Surrogate-model predictions

Task: estimate the ML-r2SCAN+rVV10 result for cubic V3Ge(111) on a trigonal Co2AlSi2(0001) substrate.
Answer: work of separation 4.7 J/m^2

Q: What does ML-r2SCAN+rVV10 give for hexagonal Zr5Al3C(0001) on a cubic MgAg(111) substrate?
A: The work of separation is 3 J/m^2.